Pb(001) coating on YVO₄(110) (zircon structure)
functional: ML-r²SCAN+rVV10 with HSE06 band edges
n-type Schottky barrier: 0.3 eV

CoAl(110) coating on Li₃PO₄(010) (lithiophosphate structure)
functional: ML-r²SCAN+rVV10 with HSE06 band edges
n-type Schottky barrier: 4.2 eV

K(110) coating on SrHfO₃(001) (orthorhombic perovskite structure)
functional: ML-r²SCAN+rVV10 with HSE06 band edges
n-type Schottky barrier: 1.0 eV

Rh(001) coating on CaTiO₃(001) (orthorhombic perovskite structure)
functional: ML-r²SCAN+rVV10 with HSE06 band edges
n-type Schottky barrier: 0.6 eV

Rh(001) coating on Al-terminated LiAlO₂(101) (γ-LiAlO2 structure)
functional: ML-r²SCAN+rVV10 with HSE06 band edges
n-type Schottky barrier: 3.5 eV

Cu(111) on Sr-ended SrZrO3(010) (orthorhombic perovskite structure)
functional: ML-r²SCAN+rVV10 with HSE06 band edges
n-type Schottky barrier: 2.1 eV

Ba(110) coating on GaPO₄(011̄2) (berlinite structure)
functional: ML-r²SCAN+rVV10 with HSE06 band edges
n-type Schottky barrier: 1.6 eV

Al(111) coating on YVO₄(110) (zircon structure)
functional: ML-r²SCAN+rVV10 with HSE06 band edges
n-type Schottky barrier: 0.3 eV